Properties predicted by machine learning for materials that may not exist.

Crystal & Space group & Case & Theory & Remark & Result \\
\hline
amorphous Rh34Sb13Se53 & - & - & ML-r²SCAN+D3 & a learned potential made the glass & formation energy -0.82 eV per atom \\
orthorhombic samarium tin sulfide SmSnS$_{3}$ & Pnma, orthorhombic & - & ML-DFT (r2SCAN) & - & formation enthalpy -1.39 eV per atom \\
monoclinic Mg1 Mo1 Re1 Te3 V1 & P2$_{1}$/m, monoclinic & - & ML-DFT (r2SCAN) & - & G-modulus 21.0 GPa \\
tetragonal strontium magnesium nitride Sr$_{2}$MgN$_{2}$ & I4/mmm, tetragonal & Mg antisite on the N site & ML-hybrid DFT (HSE06) & further charges may be stable & ε(0/-1) − E$_{v}$ 1.54 eV \\
monoclinic CuC$_{4}$INH$_{7}$Cl(40-3) surface & C2/m, monoclinic & from the bulk band edges & ML-r²SCAN+rVV10 & - & IP 5.06 eV \\
tetragonal hafnium niobium gallium nitride Hf$_{5}$Nb$_{7}$Ga$_{2}$N$_{17}$ & P4/mmm, tetragonal & - & ML-DFT (r2SCAN) & without LO-TO splitting & top zone-centre optical mode 713 cm⁻¹ \\
Pm-3m Ca3BiN(110) on Fm-3m BaSe(100) & - & - & ML-r²SCAN+rVV10 with HSE06 band edges & - & valence band offset E$_{v}$(Ca$_{3}$BiN) − E$_{v}$(BaSe) 2.79 eV \\
trigonal intermetallic PdAg$_{4}$Au$_{7}$ & P-3m1, trigonal & - & ML-DFT (r2SCAN) & - & bare plasma frequency ω$_{pl}$ 7.38 eV \\
monoclinic arsenic dioxide (AsO$_{2}$) & C2/c, monoclinic & (010)-oriented surface, from the bulk band edges & ML-hybrid DFT (HSE06) & - & IP 7.82 eV \\
Ni7Ir & Im-3m & - & ML-DFT (PBEsol) & - & intrinsic resistivity at 300 K 6.1 μΩ-cm \\
tetragonal Ag1 In1 Se5 Te1 Ti1 & P4$_{2}$/m, tetragonal & Ag antisite on the Ti site, growth conditions giving the lowest defect formation energy & ML-r²SCAN with HSE06 band edges & further charges may be stable & formation energy ΔE$_{f}$ with the Fermi level at the center of the bandgap 1.04 eV \\
orthorhombic Se5 Si1 Th2 & Cmc2$_{1}$, orthorhombic & - & ML-r²SCAN+rVV10 & - & estimated E$_{g}$ 0.85 eV \\
Pm-3m NiAl(110) on Pnma TiSi(210) & - & - & ML-r²SCAN+rVV10 & this method failed a lab check & interfacial work of separation 2.75 J/m^2 \\
a-Si$_{0.61}$La$_{0.31}$Ti$_{0.08}$O$_{1.845}$ & - & - & ML-r²SCAN with HSE06's shift & a learned potential made the glass; this method failed a lab check & estimated Tauc bandgap E$_{g}$ 4.86 eV \\
GaN (100) [F-43m] on Ga$_{2}$O$_{3}$ (01-12) [R-3c] & - & - & ML-r²SCAN+rVV10 with HSE06 band edges & - & valence band offset E$_{v}$(GaN) − E$_{v}$(Ga$_{2}$O$_{3}$) 1.62 eV \\
Pd (110) [Fm-3m] on top of MgTe$_{2}$ (110) [Pa-3] & - & - & ML-r²SCAN+rVV10 with HSE06 band edges & this method failed a lab check & electron injection barrier 0.99 eV \\
orthorhombic Li1 Mo2 O8 Os1 Sc1 & Cmc2$_{1}$, orthorhombic & - & ML-hybrid DFT (HSE06) & - & formation enthalpy -2.09 eV per atom \\
tetragonal silver aluminum phosphide Ag$_{3}$AlP$_{2}$ & I-42d, tetragonal & - & ML-GW (G0W0@HSE06) & - & estimated E$_{g}$ 0.80 eV \\
monoclinic As3 Ba2 Ca4 Sb12 & P2$_{1}$/m, monoclinic & - & ML-r²SCAN+rVV10 & - & bare plasma frequency ω$_{pl}$ 2.64 eV \\
monoclinic (GeH$_{4}$)$_{2}$Fe(SO$_{4}$)$_{2}$·6H$_{2}$O & P2$_{1}$/c, monoclinic & - & ML-r²SCAN+U+rVV10 & - & estimated E$_{g}$ 3.04 eV \\
TaS$_{3}$ (10-1) [P2$_{1}$/m]/NiSi (011) [Pnma] & - & - & ML-r²SCAN+rVV10 & this method failed a lab check & interfacial work of separation 0.87 J/m^2 \\
1T-TaS$_{2}$/single-layer ZrS$_{3}$ contact & - & - & ML-r²SCAN+rVV10 & - & unrelaxed work of adhesion 0.28 J/m^2 \\
LaGdO3 & P21 & - & ML-DFT (r2SCAN) & without LO-TO splitting & top zone-centre optical mode 579 cm⁻¹ \\
monoclinic titanium telluride Ti$_{5}$Te$_{8}$(100) surface & C2/m, monoclinic & - & ML-r²SCAN+rVV10 & - & work function Φ 4.16 eV \\
interface between crystalline Rh$_{3}$FeN$_{4}$ and amorphous Al$_{2}$O$_{3}$, with 4.5 interfacial O atoms per nm² & - & - & ML-DFT (r2SCAN) & a learned potential made the glass; this method failed a lab check & effective work function 5.39 eV \\
GaAlTe2 & P2/c & - & ML-GW (G0W0@r²SCAN) & - & estimated E$_{g}$ 2.00 eV \\
AgAlS$_{2}$ (101) [I-42d] on BaTe (100) [Fm-3m], coincidence cell 2 & - & - & ML-r²SCAN+rVV10 with HSE06 band edges & - & valence band offset E$_{v}$(AgAlS$_{2}$) − E$_{v}$(BaTe) -0.79 eV \\
monoclinic lanthanum cobalt aluminum oxide LaCo$_{2}$AlO$_{5}$ & P2$_{1}$/c, monoclinic & - & ML-hybrid DFT (HSE06) & - & estimated E$_{g}$ 3.74 eV \\
IrO$_{2}$ on top of F-terminated diamond (001) & - & - & ML-DFT (r2SCAN) & - & interface energy E$_{int}$ -3.47 J/m^2 \\
SrMg$_{2}$Sb$_{2}$ (10-11) [P-3m1]/SrMg$_{2}$As$_{2}$ (0001) [P-3m1] & - & - & ML-r²SCAN+rVV10 & this method failed a lab check & interfacial work of separation 0.93 J/m^2 \\
W(S) alloy at 800 K & - & - & ML-DFT (r2SCAN) & - & free energy change per solute atom on segregation from the bulk to grain boundaries -2.89 eV \\
Sc2TeSe & Fd-3m & - & ML-DFT (r2SCAN) & - & intrinsic resistivity at 300 K 78 μΩ-cm \\